Surrogate-model predictions for real and hypothetical materials (not simulated directly)

[ML-r2SCAN meta-GGA] titanium containing dissolved phosphorus at 800 kelvin: segregation free energy at grain boundaries (ΔF_seg) = -0.66 eV
[ML-r2SCAN meta-GGA] aluminum containing dissolved bromine at 400 kelvin: segregation free energy at grain boundaries (ΔF_seg) = -1.65 eV
[ML-r2SCAN meta-GGA] copper containing dissolved gold at 700 kelvin: segregation free energy at grain boundaries (ΔF_seg) = -0.32 eV
[ML-r2SCAN meta-GGA] rhodium containing dissolved phosphorus at 550 kelvin: segregation free energy at grain boundaries (ΔF_seg) = -1.49 eV
[ML-r2SCAN meta-GGA] H in hcp Co at 450 K: segregation free energy at grain boundaries (ΔF_seg) = -0.19 eV
[ML-r2SCAN meta-GGA] K in Rh at 650 K: segregation free energy at grain boundaries (ΔF_seg) = -1.72 eV
[ML-r2SCAN meta-GGA] rhodium containing dissolved strontium at 850 kelvin: segregation free energy at grain boundaries (ΔF_seg) = -1.80 eV
[ML-r2SCAN meta-GGA] iridium containing dissolved sodium at 850 kelvin: segregation free energy at grain boundaries (ΔF_seg) = -0.89 eV
[ML-r2SCAN meta-GGA] P in Al at 450 K: segregation free energy at grain boundaries (ΔF_seg) = -0.61 eV
[ML-r2SCAN meta-GGA] titanium containing dissolved strontium at 600 kelvin: segregation free energy at grain boundaries (ΔF_seg) = -0.49 eV
[ML-r2SCAN meta-GGA] aluminum containing dissolved gold at 800 kelvin: segregation free energy at grain boundaries (ΔF_seg) = -0.43 eV
[ML-r2SCAN meta-GGA] silver containing dissolved iodine at 400 kelvin: segregation free energy at grain boundaries (ΔF_seg) = -0.70 eV
[ML-r2SCAN meta-GGA] K in W at 600 K: segregation free energy at grain boundaries (ΔF_seg) = -2.72 eV
[ML-r2SCAN meta-GGA] tungsten containing dissolved chlorine at 500 kelvin: segregation free energy at grain boundaries (ΔF_seg) = -2.81 eV
[ML-r2SCAN meta-GGA] tungsten containing dissolved manganese at 600 kelvin: segregation free energy at grain boundaries (ΔF_seg) = -0.65 eV
[ML-r2SCAN meta-GGA] Mo in Pd at 600 K: segregation free energy at grain boundaries (ΔF_seg) = -0.17 eV
[ML-r2SCAN meta-GGA] titanium containing dissolved ruthenium at 400 kelvin: segregation free energy at grain boundaries (ΔF_seg) = -0.53 eV
[ML-r2SCAN meta-GGA] nickel containing dissolved strontium at 650 kelvin: segregation free energy at grain boundaries (ΔF_seg) = -2.18 eV
[ML-r2SCAN meta-GGA] tungsten containing dissolved potassium at 750 kelvin: segregation free energy at grain boundaries (ΔF_seg) = -2.70 eV
[ML-r2SCAN meta-GGA] copper containing dissolved gold at 800 kelvin: segregation free energy at grain boundaries (ΔF_seg) = -0.32 eV
[ML-r2SCAN meta-GGA] iridium containing dissolved aluminum at 400 kelvin: segregation free energy at grain boundaries (ΔF_seg) = -0.28 eV
[ML-r2SCAN meta-GGA] copper containing dissolved germanium at 900 kelvin: segregation free energy at grain boundaries (ΔF_seg) = -0.37 eV
[ML-r2SCAN meta-GGA] Be solute in hcp Co at 750 K: segregation free energy at grain boundaries (ΔF_seg) = -0.28 eV
[ML-r2SCAN meta-GGA] gold containing dissolved oxygen at 600 kelvin: segregation free energy at grain boundaries (ΔF_seg) = -0.37 eV
[ML-r2SCAN meta-GGA] platinum containing dissolved aluminum at 900 kelvin: segregation free energy at grain boundaries (ΔF_seg) = 0.01 eV
[ML-r2SCAN meta-GGA] tantalum containing dissolved sodium at 800 kelvin: segregation free energy at grain boundaries (ΔF_seg) = -1.00 eV
[ML-r2SCAN meta-GGA] aluminum containing dissolved gold at 500 kelvin: segregation free energy at grain boundaries (ΔF_seg) = -0.45 eV
[ML-r2SCAN meta-GGA] titanium containing dissolved manganese at 650 kelvin: segregation free energy at grain boundaries (ΔF_seg) = -0.17 eV
[ML-r2SCAN meta-GGA] molybdenum containing dissolved oxygen at 500 kelvin: segregation free energy at grain boundaries (ΔF_seg) = -2.69 eV
[ML-r2SCAN meta-GGA] aluminum containing dissolved manganese at 700 kelvin: segregation free energy at grain boundaries (ΔF_seg) = -0.09 eV
[ML-r2SCAN meta-GGA] aluminum containing dissolved hafnium at 600 kelvin: segregation free energy at grain boundaries (ΔF_seg) = -0.33 eV